Surrogate-model predictions (not calculations):

(11-20) CdInSbS surface [R3m, No. 160] by ML-r2SCAN+rVV10 → E_surf 0.5 J/m^2